Estimated by a model fitted to DFT

rock-salt MgO, As on O's site next to Se on O's site; ML-HSE06; pair binding energy at total charge +4 0.92 eV
rutile SnO2, Mg on Sn's site next to a vacancy of O; ML-estimated HSE06; energy gain upon Mg_Sn(-1) + v_O(+2) → Mg_Sn–v_O(+1) 1.69 eV
silicon, nearest-neighbour configuration of one Zn atom in place of a host Si atom and Al on the Si sublattice; surrogate HSE06; binding energy for Al_Si(-1) + Zn_Si(0) → Al_Si–Zn_Si(-1) 0.89 eV
monoclinic HfO2 [P21/c], B atom occupying a Hf site paired with the Hf vacancy; ML-estimated HSE06; fixed-charge binding energy for B_Hf(-1) + v_Hf(-4) → B_Hf–v_Hf(-5) 0.41 eV
C [Fd-3m, cubic], substitutional Cl dopant next to vanadium in an interstitial position; ML-estimated HSE06 hybrid DFT; binding energy (positive if they attract) (between neutral defects) 4.79 eV
quartz (SiO2) [P3221], B on Si's site next to a vacancy of Si; surrogate HSE06; association energy for B_Si(-1) + v_Si(-2) → B_Si–v_Si(-3) -0.6 eV
cubic BN, F substituting for N next to a Ga_N substitution; ML-HSE06; Fermi-level-dependent binding energy at mid-gap 2.18 eV
wurtzite AlN [P63mc], substitutional Zn on the Al site adjacent to the Zn_Al substitutional defect; estimated HSE06; binding energy (positive if they attract) (Zn_Al(-1) + Zn_Al(0) → Zn_Al–Zn_Al(-1)) 0.26 eV
hexagonal La2O3 [P-3m1], Ba on La's site next to a vacancy of O; ML-predicted HSE06; binding energy at E_F = mid-gap 0.49 eV
4H-SiC, As at a site normally held by Si directly beside Mg at a site normally held by Si; estimated HSE06; binding energy of the 0 complex 0.55 eV
wurtzite ZnO, Cl_i defect adjacent to Ta occupying one Zn site; estimated HSE06; neutral-state association energy -0.24 eV
monoclinic ZrO2 [P21/c], B on Zr's site next to interstitial vanadium (V, which isn't a vacancy); ML-estimated HSE06; binding energy (positive if they attract) (between neutral defects) 4.76 eV
hafnon, HfSiO4, Zr occupying one Hf site with one Ta atom in place of a host Hf atom as its nearest neighbour; surrogate HSE06; binding energy (Fermi level at mid-gap) -0.04 eV
α-GaN, scandium in place of one gallium atom paired with a Sr_Ga substitution; surrogate HSE06; complex binding energy for total charge -1 0.01 eV
α-Al2O3 [R-3c], 1NN complex of the W_Al substitutional defect with a single Hf atom replacing Al; surrogate HSE06; energy gain upon Hf_Al(+1) + W_Al(+1) → Hf_Al–W_Al(+2) -0.12 eV
beta-Si3N4, complex of Ag on the Si site and Si replacing a N atom; ML-estimated HSE06; binding energy of the neutral pair 7.43 eV
CaF2 [Fm-3m], H_i-Mn_i complex; estimated HSE06; binding energy (positive if they attract) (between neutral defects) 2.15 eV
In0.5Ga0.5As, with In and Ga in alternate (001) planes (the real alloy is mostly random), Cr_i interstitial beside an Al atom occupying an In site; ML-HSE06; pair binding energy for a Fermi level at the valence band's top 0.04 eV
InGaZnO4 [P2/m], Nb on Zn's site next to interstitial H, an ordered alloy; ML-estimated HSE06; fixed-charge binding energy (q = +2) -0.17 eV
rhombohedral LaAlO3, Cd at a La site paired with Y at an Al site; ML-HSE06; energy gain upon Cd_La(-1) + Y_Al(0) → Cd_La–Y_Al(-1) 0.41 eV
cubic In2O3, nearest-neighbour configuration of Fe at an interstitial site and a single P atom replacing O; ML-HSE06; E_B (neutral) 1.4 eV
zinc-blende GaAs, Y-on-Ga substitution with Sr on the Ga sublattice as its nearest neighbour; ML-HSE06; binding energy for E_F pinned at the valence band's top 0.06 eV
2H-WS2 [P63/mmc], Na substituting for W next to Re substituting for W; surrogate HSE06; fixed-charge binding energy (q = -2) 1.49 eV
bulk 2H-WSe2, Ge_W-Ta_W complex; ML-estimated HSE06; binding energy (positive if they attract) (Ge_W(-1) + Ta_W(-1) → Ge_W–Ta_W(-2)) -0.47 eV